Machine-learning estimates, not calculations

| Formula | Method | Remark | Result |
|---|---|---|---|
| RbCaF3(100) [Pm-3m]/GaSb(110) [F-43m] interface | estimated r²SCAN+rVV10 | - | work per unit area to separate the interface into two free surfaces 0.31 J m⁻² |
| BN(110) [F-43m]/SrF2(110) [Fm-3m] interface | estimated r²SCAN+rVV10 | - | work per unit area to separate the interface into two free surfaces 0.41 J m⁻² |
| Al(111) [Fm-3m]/K2O(111) [Fm-3m] interface | estimated r²SCAN+rVV10 | this method failed a lab check: work of separation | work per unit area to separate the interface into two free surfaces 0.39 J m⁻² |
| Im-3m Mo(100) on Pnma TiB(101) | estimated r²SCAN+rVV10 | - | work per unit area to separate the interface into two free surfaces 5.83 J m⁻² |
| Ga(010)/NaTaO3(001) (orthorhombic perovskite type) | estimated r²SCAN+rVV10 | this method failed a lab check: a work of adhesion's change between two substrates | reversible work per unit area to separate the interface into two free surfaces 0.77 J m⁻² |
| Hf(10-10) [P63/mmc]/ZrO2(101) [P42/nmc] interface | estimated r²SCAN+rVV10 | this method failed a lab check: work of separation | work per unit area to separate the interface into two free surfaces 2.28 J m⁻² |
| Cmcm NiB(010) on Pn-3m Cu2O(110) | estimated r²SCAN+rVV10 | this method failed a lab check: work of separation | work per unit area to separate the interface into two free surfaces 2.02 J m⁻² |
| Zn(0001) [P63/mmc]/ScPdSb(110) [F-43m] interface | estimated r²SCAN+rVV10 | this method failed a lab check: work of separation | work per unit area to separate the interface into two free surfaces 1.54 J m⁻² |
| PdTe2(0001) [P-3m1]/LiCl(100) [Fm-3m] interface | estimated r²SCAN+rVV10 | this method failed a lab check: work of separation | work per unit area to separate the interface into two free surfaces 0.23 J m⁻² |
| Ir3Si(101) [I4/mcm]/Nb3B2(100) [P4/mbm] interface | estimated r²SCAN+rVV10 | - | work per unit area to separate the interface into two free surfaces 5.43 J m⁻² |
| Ni3Sn4(001) [C2/m]/NiMnSb(110) [F-43m] interface | estimated r²SCAN+rVV10 | - | work per unit area to separate the interface into two free surfaces 2.17 J m⁻² |
| Co(100) [Fm-3m]/V3Si(100) [Pm-3n] interface | estimated r²SCAN+rVV10 | - | work per unit area to separate the interface into two free surfaces 4.57 J m⁻² |
| Fd-3m LaMg2(110) on Im-3m Li(100) | estimated r²SCAN+rVV10 | - | work per unit area to separate the interface into two free surfaces 1.26 J m⁻² |
| R-3m CaUO4(01-12) on Fm-3m MgS(100) | estimated r²SCAN+rVV10 | - | work per unit area to separate the interface into two free surfaces 0.6 J m⁻² |
| TaC(100) [Fm-3m]/Hf3Si2(100) [P4/mbm] interface | estimated r²SCAN+rVV10 | - | work per unit area to separate the interface into two free surfaces 2.85 J m⁻² |
| K2PtCl4(001) [P4/mmm]/KI(100) [Fm-3m] interface | estimated r²SCAN+rVV10 | - | work per unit area to separate the interface into two free surfaces 0.17 J m⁻² |